chalcopyrite CdSiSb2, Cd hopping between interstitial positions, ion charge: 2, path: the easiest; ML-HSE06 on a learned potential's paths; migration energy ΔE_m: 0.29 eV
Sc2MnC3 in Pbam, Sc migration by the vacancy mechanism, path: the easiest; ML-r2SCAN on a learned potential's paths; migration energy ΔE_m: 1.71 eV
Bi2NiO4 in P4/ncc, No. 130, O hopping between interstitial positions, ion charge: -2, path: the easiest; ML-r2SCAN on a learned potential's paths; migration energy ΔE_m: 0.82 eV
Sr4Ta6O19 in I23, O migration by the vacancy mechanism, charge: 2, path: the easiest; ML-r2SCAN on a learned potential's paths; migration energy ΔE_m: 0.81 eV
Zn2HfSe4 in I-4, No. 82, Hf vacancy diffusion, ion charge: 1, path: the easiest; ML-HSE06 on a learned potential's paths; migration energy ΔE_m: 1.43 eV
K2OsONI5 in Pnma, No. 62, K vacancy diffusion, ion charge: 1, path: the easiest; ML-r2SCAN+rVV10 on a learned potential's paths; migration energy ΔE_m: 0.58 eV
Sb2Ru2O7 in Fd-3m, No. 227, O vacancy diffusion, ion charge: -2, path: the easiest; ML-r2SCAN on a learned potential's paths; migration energy ΔE_m: 1.17 eV
CsSc2SbO6 in R-3, No. 148, Sc vacancy diffusion, ion charge: 3, path: the easiest; ML-r2SCAN+rVV10 on a learned potential's paths; migration energy ΔE_m: 1.96 eV
Co4Be3Ge in P4/mmm, No. 123, Co hopping between interstitial positions, path: the easiest; ML-r2SCAN on a learned potential's paths; migration energy ΔE_m: 0.36 eV
Ti3GaB2 in P63/mmc, No. 194, Ti vacancy diffusion, path: the easiest; ML-r2SCAN on a learned potential's paths; migration energy ΔE_m: 2.87 eV
Sb6O13 in P21/m, No. 11, O vacancy diffusion, ion charge: 2, path: the easiest; ML-HSE06 on a learned potential's paths; migration energy ΔE_m: 0.91 eV
MnAgZn in P4/nmm, No. 129, Mn hopping between interstitial positions, path: the easiest; ML-r2SCAN on a learned potential's paths; migration energy ΔE_m: 0.48 eV